Estimated by a model fitted to DFT

- monoclinic ZrO2, Sb_Zr-O_i pair: ML-estimated HSE06 complex binding energy with E_F at the host's own trapped hole's level -1.03 eV
- zinc-blende GaP, one Al atom in place of a host Ga atom and the Te-on-P substitution side by side: ML-predicted HSE06 binding energy for Al_Ga(0) + Te_P(+1) → Al_Ga–Te_P(+1) 0.01 eV
- h-BN (space group P63/mmc), Br on N's site next to Na on B's site: ML-HSE06 binding energy, neutral complex from neutral partners 6.51 eV
- rutile GeO2 (space group P42/mnm), nearest-neighbour pair of a single Zn atom replacing Ge and P substituting for Ge: surrogate HSE06 binding energy (positive if they attract) (P_Ge(+1) + Zn_Ge(-1) → P_Ge–Zn_Ge(0)) 0.97 eV